| Compound | Symmetry | Method | Result |
|---|---|---|---|
| LaVTe$_{4}$ | P2$_{1}$2$_{1}$2$_{1}$, #19 | ML-r2SCAN+rVV10, quasi-harmonic to first order | mean linear thermal expansion at 300 K by r2SCAN 16.1 10⁻⁶/K |
| Si$_{2}$C | P4$_{3}$2$_{1}$2, #96 | ML-r2SCAN, quasi-harmonic to first order | mean linear thermal expansion at 300 K by r2SCAN 3.2 10⁻⁶/K |
| LiAcN | P4/nmm, #129 | ML-DFT-r2SCAN | mean linear thermal expansion at 300 K 15.5 ppm/K |
| Pr$_{2}$ScGa$_{3}$O$_{9}$ | R$\bar{3}$c, #167 | ML-r2SCAN, quasi-harmonic to first order | mean linear thermal expansion at 300 K by r2SCAN 9.1 10⁻⁶/K |